Machine-learning estimates for known or invented materials

In$_{0.25}$Al$_{0.5625}$Ga$_{0.1875}$N–AlN heterointerface on GaN(10−10) by ML-HSE06 with spin–orbit coupling (remark: this method failed a lab check) -> valence band discontinuity ΔE$_{v}$ (positive if higher in In$_{0.25}$Al$_{0.5625}$Ga$_{0.1875}$N) 0.46 eV